Machine-learning estimates for materials that may not exist

At the ML-DFT (r2SCAN) level, the Pb3Ni/amorphous SiO2 interface (remark: a learned potential made the glass; this method failed a lab check) shows a Φ_m,eff of 3.95 eV.
According to ML-DFT (r2SCAN), the largely disordered PdTi/amorphous ZrO2 interface, with 2 O/nm² at the interface (remark: a learned potential made the glass; this method failed a lab check) has a Φ_m,eff of 3.71 eV.
At the ML-DFT (r2SCAN) level, La3Mo on amorphous ZrO2 (remark: a learned potential made the glass; this method failed a lab check) shows a Φ_m,eff of 3.57 eV.
According to ML-DFT (r2SCAN), V3Bi on amorphous SiO2 (remark: a learned potential made the glass; this method failed a lab check) has a Φ_m,eff of 4.16 eV.
According to ML-DFT (r2SCAN), the Ba3Hf/amorphous HfO2 interface (remark: a learned potential made the glass; this method failed a lab check) has a Φ_m,eff of 3.26 eV.
At the ML-DFT (r2SCAN) level, Ir3Co on amorphous HfO2 (remark: a learned potential made the glass; this method failed a lab check) shows a Φ_m,eff of 4.71 eV.
According to ML-DFT (r2SCAN), Zr3Rh on amorphous Al2O3 with 4.5 O/nm² between them (remark: a learned potential made the glass; this method failed a lab check) has a Φ_m,eff of 3.64 eV.
At the ML-DFT (r2SCAN) level, the crystalline MoTaC2/amorphous HfSiO4 interface, with 7 O/nm² at the interface (remark: a learned potential made the glass; this method failed a lab check) shows a Φ_m,eff of 4.66 eV.
According to ML-DFT (r2SCAN), crystalline W3TiN4 on amorphous ZrO2 with 4.5 O/nm² between them (remark: a learned potential made the glass; this method failed a lab check) has a Φ_m,eff of 4.46 eV.
According to ML-DFT (r2SCAN), the Sn3Al/amorphous Al2O3 interface, with 7 O/nm² at the interface (remark: a learned potential made the glass; this method failed a lab check) has a Φ_m,eff of 4.62 eV.
According to ML-DFT (r2SCAN), crystalline NbZr on amorphous Al2O3 with 7 O/nm² between them (remark: a learned potential made the glass; this method failed a lab check) has a Φ_m,eff of 3.56 eV.
At the ML-DFT (r2SCAN) level, crystalline Nb3Ru on amorphous ZrO2 with 2 O/nm² between them (remark: a learned potential made the glass; this method failed a lab check) shows a Φ_m,eff of 3.84 eV.